Output of a DFT surrogate for materials that may not exist (not first-principles results):

Task: estimate the ML-r2SCAN+rVV10 result for Tc(101̄0) (P6₃/mmc)/CdSe(101̄0) (P6₃mc) (remark: this method failed a lab check).
Answer: separation work 1.9 J m⁻²

Task: estimate the ML-r2SCAN+rVV10 with HSE06 band edges result for a CuAu(101)/cubic perovskite-type KMgF₃(110) stack.
Answer: ΦBn 3.9 eV

Q: What does ML-RPBE give for the (001) surface of Mn14AlInC4 (P4/mmm)?
A: The RPBE-calculated adsorption energy E_ads for OH is -0.7 eV.

Task: estimate the ML-HSE06+SOC result for the GaAs/AlAs₀.₄₃₇₅P₀.₅₆₂₅ heterojunction, coherently strained to (001)-oriented InP (remark: this method failed a lab check).
Answer: valence band discontinuity ΔEv (positive if higher in GaAs) 0.7 eV

Q: What does ML-r2SCAN give for Tb₂Si₁₁Ga₃Th₄O₁₀ (I4/mmm, no. 139)?
A: The E_form is -2.1 eV atom⁻¹.

Q: What does ML-r2SCAN give for a (101̄2) slab of Ru₂IrRe₆ (P6̄2m, no. 189)?
A: The surface energy is 3.4 J m⁻².

Q: What does ML-r2SCAN give for Hf4Ti4BCN6 (R-3m)?
A: The electron-phonon resistivity at 300 K is 27 μΩ·cm.

Q: What does ML-r2SCAN give for NiCr₂Li₆C₆O₁₈ (Cm, no. 8)?
A: The bulk modulus K is 73 GPa.